formula	method	remark	result
ZnMgTe (81.25% Zn)/In0.75Ga0.25As0.1875P0.8125 on a (001) GaSb substrate	ML-HSE06 with spin–orbit coupling	this method failed a lab check	valence band offset of Zn0.8125Mg0.1875Te with respect to In0.75Ga0.25As0.1875P0.8125 -0.10 eV
In0.1875Ga0.8125P0.5Sb0.5/GaAs0.5P0.5 on Ge(110)	ML-HSE06 with spin–orbit coupling	this method failed a lab check	valence band offset of In0.1875Ga0.8125P0.5Sb0.5 with respect to GaAs0.5P0.5 0.69 eV
Cd0.625Mg0.375S0.5Se0.5/HgMgSe (62.5% Hg) on a (001) GaSb substrate	ML-HSE06 with spin–orbit coupling	this method failed a lab check	valence band offset of Cd0.625Mg0.375S0.5Se0.5 with respect to Hg0.625Mg0.375Se -0.50 eV
GaP/InGaAs (6.25% In) on a (001) In0.3125Ga0.6875As substrate	ML-HSE06 with spin–orbit coupling	this method failed a lab check	valence band offset of GaP with respect to In0.0625Ga0.9375As -0.20 eV
InAsP (81.25% P)/Al0.5625Ga0.4375As0.375Sb0.625 on a (001) In0.375Al0.625As substrate	ML-HSE06 with spin–orbit coupling	this method failed a lab check	valence band offset of InAs0.1875P0.8125 with respect to Al0.5625Ga0.4375As0.375Sb0.625 -0.65 eV
InGaP (37.5% In)/AlGaAs (37.5% Al) on a (001) GaAs substrate	ML-HSE06 with spin–orbit coupling	this method failed a lab check	valence band offset of In0.375Ga0.625P with respect to Al0.375Ga0.625As -0.23 eV
InAlAs (75% In)/MgSSe (75% Se) on a (110) GaSb substrate	ML-HSE06 with spin–orbit coupling	this method failed a lab check	valence band offset of In0.75Al0.25As with respect to MgS0.25Se0.75 1.76 eV
AlAs0.625Sb0.375/AlP0.375Sb0.625 on AlAs(001)	ML-HSE06 with spin–orbit coupling	this method failed a lab check	valence band offset of AlAs0.625Sb0.375 with respect to AlP0.375Sb0.625 -0.16 eV
InAs/AlGaN (50% Al) on a (0001) GaN substrate	ML-HSE06 with spin–orbit coupling	this method failed a lab check	valence band offset of InAs with respect to Al0.5Ga0.5N 1.60 eV
CdMgSe (6.25% Cd)/InP on a (001) AlAs substrate	ML-HSE06 with spin–orbit coupling	this method failed a lab check	valence band offset of Cd0.0625Mg0.9375Se with respect to InP -1.29 eV
InGaP (31.25% In)/InAlAs (25% In) on a (001) GaAs substrate	ML-HSE06 with spin–orbit coupling	this method failed a lab check	valence band offset of In0.3125Ga0.6875P with respect to In0.25Al0.75As -0.11 eV
ZnO/AlGaN (37.5% Al) on a (0001) MgO substrate	ML-HSE06 with spin–orbit coupling	this method failed a lab check	valence band offset of ZnO with respect to Al0.375Ga0.625N 0.34 eV
GaN/AlGaP (87.5% Al) on a (0001) GaN substrate	ML-HSE06 with spin–orbit coupling	this method failed a lab check	valence band offset of GaN with respect to Al0.875Ga0.125P -0.25 eV
GaAsSb (62.5% Sb)/InGaAs (75% In) on a (110) InP substrate	ML-HSE06 with spin–orbit coupling	this method failed a lab check	valence band offset of GaAs0.375Sb0.625 with respect to In0.75Ga0.25As 0.42 eV
AlAs/AlAsP (87.5% P) on a (001) AlAs substrate	ML-HSE06 with spin–orbit coupling	this method failed a lab check	valence band offset of AlAs with respect to AlAs0.125P0.875 0.27 eV
Zn0.9375Cd0.0625Se0.1875Te0.8125/Hg0.375Zn0.25Cd0.375S0.75Te0.25 on a (001) GaSb substrate	ML-HSE06 with spin–orbit coupling	this method failed a lab check	valence band offset of Zn0.9375Cd0.0625Se0.1875Te0.8125 with respect to Hg0.375Zn0.25Cd0.375S0.75Te0.25 0.33 eV
AlAsP (81.25% P)/AlGaP (12.5% Al) on a (001) GaP substrate	ML-HSE06 with spin–orbit coupling	this method failed a lab check	valence band offset of AlAs0.1875P0.8125 with respect to Al0.125Ga0.875P -0.34 eV
InAs/InAlSb (25% In) on a (001) GaSb substrate	ML-HSE06 with spin–orbit coupling	this method failed a lab check	valence band offset of InAs with respect to In0.25Al0.75Sb -0.39 eV
InAs/In0.875Al0.0625Ga0.0625P on a (001) GaAs substrate	ML-HSE06 with spin–orbit coupling	this method failed a lab check	valence band offset of InAs with respect to In0.875Al0.0625Ga0.0625P 0.70 eV
SiGe (87.5% Ge)/SiGe (81.25% Ge) on a (110) Ge substrate	ML-HSE06 with spin–orbit coupling	this method failed a lab check	valence band offset of Si0.125Ge0.875 with respect to Si0.1875Ge0.8125 0.04 eV
Ge/Ge on GaAs(001)	ML-HSE06 with spin–orbit coupling	this method failed a lab check	valence band offset of the first layer with respect to the second layer -0.01 eV
Si/Si0.34375Ge0.5625Sn0.09375 on Si0.375Ge0.625(001)	ML-HSE06 with spin–orbit coupling	this method failed a lab check	valence band offset of Si with respect to Si0.34375Ge0.5625Sn0.09375 -0.60 eV
ZnCdSe (6.25% Zn)/GaAs on a (001) GaAs substrate	ML-HSE06 with spin–orbit coupling	this method failed a lab check	valence band offset of Zn0.0625Cd0.9375Se with respect to GaAs -0.60 eV
ZnO/AlGaN (75% Al) on a (0001) AlN substrate	ML-HSE06 with spin–orbit coupling	this method failed a lab check	valence band offset of ZnO with respect to Al0.75Ga0.25N 0.76 eV
InGaAs (31.25% In)/Al0.4375Ga0.5625As0.8125P0.1875 on a (001) ZnTe substrate	ML-HSE06 with spin–orbit coupling	this method failed a lab check	valence band offset of In0.3125Ga0.6875As with respect to Al0.4375Ga0.5625As0.8125P0.1875 0.17 eV
Ge/In0.625Al0.25Ga0.125As on a (110) GaAs substrate	ML-HSE06 with spin–orbit coupling	this method failed a lab check	valence band offset of Ge with respect to In0.625Al0.25Ga0.125As 0.44 eV
In0.3125Al0.6875As/In0.0625Al0.9375P on InP(001)	ML-HSE06 with spin–orbit coupling	this method failed a lab check	valence band offset of In0.3125Al0.6875As with respect to In0.0625Al0.9375P 0.28 eV
AlAs0.875P0.125/In0.1875Al0.8125P on GaAs(001)	ML-HSE06 with spin–orbit coupling	this method failed a lab check	valence band offset of AlAs0.875P0.125 with respect to In0.1875Al0.8125P 0.24 eV
GaAs/Al0.4375Ga0.5625As0.8125Sb0.1875 on a (110) Cd0.625Mg0.375S substrate	ML-HSE06 with spin–orbit coupling	this method failed a lab check	valence band offset of GaAs with respect to Al0.4375Ga0.5625As0.8125Sb0.1875 0.06 eV
AlGaN (18.75% Al)/InGaN (18.75% In) on a (0001) GaN substrate	ML-HSE06 with spin–orbit coupling	this method failed a lab check	valence band offset of Al0.1875Ga0.8125N with respect to In0.1875Ga0.8125N -0.37 eV
MgSe/In0.375Al0.625As0.625P0.375 on a (110) ZnSe substrate	ML-HSE06 with spin–orbit coupling	this method failed a lab check	valence band offset of MgSe with respect to In0.375Al0.625As0.625P0.375 -1.51 eV
ZnSe/InGaP (56.25% In) on a (110) In0.125Ga0.875As substrate	ML-HSE06 with spin–orbit coupling	this method failed a lab check	valence band offset of ZnSe with respect to In0.5625Ga0.4375P -0.48 eV